Estimates, from a fitted model

Columns: ML-estimated Young modulus [GPa]; ML-estimated formation enthalpy [eV atom⁻¹]; ML-estimated Debye temperature θ_D [K]
HfNbTaTiCoC5: 399, -0.65, 575
MoBe$_{2}$Si$_{4}$: 291, -0.22, 723
Fe$_{2}$Sb: 84, 0.02, 257
Dy$_{2}$Br$_{3}$N: 45.1, -2.1, 180
Fe$_{0.93}$Ni$_{0.07}$: 187, 0.00, 433
LiMg2O4: 150, -2.2, 666
FeZrSb: 160, -0.59, 328
YbNi$_{0.08}$Co$_{0.92}$Sb: 114, -0.70, 249
Ni$_{0.74}$Mo$_{0.26}$: 254, -0.08, 436
B$_{3.9}$Si$_{0.1}$C: 427, -0.10, 1406
Si$_{0.99}$N$_{0.01}$: 147, -0.04, 609
Zr$_{1.11}$Ge$_{2.89}$N$_{0.86}$: 190, -0.69, 388
Cu$_{3}$Ti$_{4}$BaS$_{12}$: 85, -1.3, 332
MgSb: 58, -0.37, 248
La0.65Ho0.35: 43.4, -0.05, 153
Ti3Nb2O3N2: 323, -2.2, 576
Hf0.54Nb0.46B2: 560, -0.9, 756
Mg$_{2}$B: 105, -0.09, 585
Ir0.23Pt0.77: 230, 0.07, 263
Al$_{0.24}$In$_{0.56}$Co$_{6.32}$W$_{0.88}$: 230, -0.01, 395
GdSrKNbO5: 128, -3.2, 397
Cu$_{0.8}$Zn$_{0.2}$: 129, -0.07, 331
Ca(FO)2 [P-3m1]: 48.4, -2.4, 339
MgAl$_{6}$Sn$_{6}$: 66, -0.04, 270